# ML estimates for possibly hypothetical materials

Task: estimate the ML-r2SCAN result for the (110) face of triclinic Ca1 Ga1 O3 in P-1, #2.
Answer: VBM depth below vacuum 5.52 eV

Task: estimate the ML-r2SCAN+rVV10 result for the (100) face of cubic As1 Rh1 S1 in P2_13, #198.
Answer: VBM depth below vacuum 5.21 eV

Task: estimate the ML-r2SCAN result for the (21-1) face of monoclinic Ge1 Hf3 Mg8 O16 in P2_1/m, #11.
Answer: VBM depth below vacuum 5.85 eV

Task: estimate the ML-r2SCAN+rVV10 result for the (11-3) face of monoclinic As2 Ca6 N1 P1 in P2_1/c, #14.
Answer: VBM depth below vacuum 2.76 eV

Q: What does ML-r2SCAN+rVV10 give for the (11-20) face of rhombohedral As1 H6 In1 in R-3, #148?
A: The VBM depth below vacuum is 6.07 eV.

Q: What does ML-r2SCAN give for the (120) surface of Mg2TaNbO2N4 in Pmn21?
A: The VBM depth below vacuum is 4.90 eV.

Task: estimate the ML-r2SCAN result for the (101) face of tetragonal Be3 Te4 Zn1 in I-42m, #121.
Answer: VBM depth below vacuum 5.52 eV

Q: What does ML-r2SCAN+rVV10 give for the (310) surface of Li2In3Si2As in Imm2?
A: The VBM depth below vacuum is 4.31 eV.

Q: What does ML-r2SCAN give for the (0001) surface of K3DyV2O8 in P-3m1 (remark: 4f levels left out)?
A: The VBM depth below vacuum is 6.42 eV.

Task: estimate the ML-r2SCAN result for the (110) face of orthorhombic Hg2 In1 Li1 S3 Se1 in Pmn2_1, #31.
Answer: VBM depth below vacuum 6.07 eV

Q: What does ML-r2SCAN+rVV10 give for the (001) surface of InSbTe in Pnma?
A: The VBM depth below vacuum is 5.23 eV.

Task: estimate the ML-r2SCAN result for the (001) surface of Li5FeSi2O8 in C2.
Answer: VBM depth below vacuum 4.97 eV

Q: What does ML-r2SCAN give for the (001) face of orthorhombic H17C18N7O8 in Fmmm, #69?
A: The VBM depth below vacuum is 5.61 eV.

Q: What does ML-r2SCAN+U+rVV10 give for the (100) face of monoclinic Co3 F14 Na5 in P2_1/c, #14?
A: The VBM depth below vacuum is 7.51 eV.

Task: estimate the ML-r2SCAN result for the (110) face of gehlenite (Ca2Al2SiO7).
Answer: VBM depth below vacuum 5.70 eV

Q: What does ML-r2SCAN+rVV10 give for the (01-12) surface of AgScSe2 in R-3m?
A: The VBM depth below vacuum is 5.76 eV.

Q: What does ML-r2SCAN+rVV10 give for the (011) surface of Li2SrCr2Se5 in P1?
A: The VBM depth below vacuum is 4.80 eV.

Task: estimate the ML-r2SCAN result for the (001) face of orthorhombic Cs1 Fe1 S2 in Immm, #71.
Answer: VBM depth below vacuum 4.02 eV

Q: What does ML-r2SCAN give for the (101) face of monoclinic Al1 Cu1 K14 Si16 in P2_1, #4?
A: The VBM depth below vacuum is 2.35 eV.

Q: What does ML-r2SCAN+rVV10 give for the (101) face of orthorhombic As1 Mg1 P1 Sn1 in I2_12_12_1, #24?
A: The VBM depth below vacuum is 5.05 eV.

Task: estimate the ML-r2SCAN result for the (101) face of triclinic Cl2 K2 O5 in P-1, #2.
Answer: VBM depth below vacuum 5.93 eV

Q: What does ML-r2SCAN give for the (21-30) face of hexagonal N4 Ti3 in P6_3/m, #176?
A: The VBM depth below vacuum is 5.47 eV.

Task: estimate the ML-r2SCAN result for the (031) surface of Li6ZnO4 in Pmmn.
Answer: VBM depth below vacuum 4.11 eV

Q: What does ML-r2SCAN+U give for the (013) face of orthorhombic Cr1 F1 H1 O1 in P2_12_12_1, #19?
A: The VBM depth below vacuum is 4.45 eV.

Q: What does ML-r2SCAN+rVV10 give for the (010) face of orthorhombic Cs1 F3 Fe1 in Cmmm, #65?
A: The VBM depth below vacuum is 2.52 eV.

Task: estimate the ML-r2SCAN+U result for the (110) face of orthorhombic Ge2 Mo1 O6 in Pbcn, #60.
Answer: VBM depth below vacuum 6.44 eV

Q: What does ML-r2SCAN+rVV10 give for the (10-12) face of hexagonal F11 Gd9 S8 in P6_3/mmc, #194?
A: The VBM depth below vacuum is 5.18 eV.

Q: What does ML-r2SCAN+D4 give for the (0001) face of rhombohedral P2 Se3 in R-3m, #166?
A: The VBM depth below vacuum is 5.21 eV.

Task: estimate the ML-r2SCAN+U result for the (100) face of orthorhombic Al1 Mo1 O7 V1 in Pnma, #62.
Answer: VBM depth below vacuum 8.70 eV

Task: estimate the ML-r2SCAN+rVV10 result for the (011) face of orthorhombic Cd2 S1 Se2 Zn1 in Cmc2_1, #36.
Answer: VBM depth below vacuum 6.13 eV

Q: What does ML-r2SCAN give for the (110) face of monoclinic Ca2 Ge3 O8 in C2/m, #12?
A: The VBM depth below vacuum is 6.73 eV.

Q: What does ML-r2SCAN+U give for the (10-1) surface of CaBi2O4 in C2/c?
A: The VBM depth below vacuum is 5.19 eV.